Surrogate-model predictions

{"formula": "RuAl (100)/LaZn (110) interface", "xc": "ML-predicted r2SCAN+rVV10", "W_sep [J m⁻²]": 4.3}
{"formula": "ScSb (100)/Cu₂CdSiTe₄ (001) interface", "xc": "ML-predicted r2SCAN+rVV10", "remark": "this method failed a lab check: work of separation", "W_sep [J m⁻²]": 1.1}
{"formula": "WC (101̄0)/PtSe₂ (0001) interface", "xc": "ML-predicted r2SCAN+rVV10", "W_sep [J m⁻²]": 0.6}
{"formula": "SiO₂ (110) (I4̄2d)/BeF₂ (101̄1) interface", "xc": "ML-predicted r2SCAN+rVV10", "W_sep [J m⁻²]": 2}
{"formula": "CaTi₂O₄ (010)/LaPd₃ (111) interface", "xc": "ML-predicted r2SCAN+rVV10", "W_sep [J m⁻²]": 2.1}
{"formula": "VH₂ (111)/CeO₂ (111) interface", "xc": "ML-predicted r2SCAN+rVV10", "remark": "this method failed a lab check: work of separation", "W_sep [J m⁻²]": 1.1}
{"formula": "NbIr (100)/hexagonal MoS₂ (0001) interface", "xc": "ML-predicted r2SCAN+rVV10", "remark": "this method failed a lab check: work of separation", "W_sep [J m⁻²]": 1.9}
{"formula": "Nb₄O₅ (100)/CsBr (110) interface", "xc": "ML-predicted r2SCAN+rVV10", "remark": "this method failed a lab check: work of separation", "W_sep [J m⁻²]": 0.8}
{"formula": "Pd (100)/Ga₂Te₅ (100) interface", "xc": "ML-predicted r2SCAN+rVV10", "remark": "this method failed a lab check: work of separation", "W_sep [J m⁻²]": 2.5}
{"formula": "interface between Sc (0001) and NaF (110)", "xc": "ML-predicted r2SCAN+rVV10", "remark": "this method failed a lab check: a work of adhesion's change between two substrates", "W_sep [J m⁻²]": 1}
{"formula": "Ba₂PdF₆ (100)/CaTiO₃ (010) interface", "xc": "ML-predicted r2SCAN+rVV10", "W_sep [J m⁻²]": 1.3}
{"formula": "Pbam Ru5Si3(110) on Pm-3m ScPt(110)", "xc": "ML-predicted r2SCAN+rVV10", "W_sep [J m⁻²]": 3.6}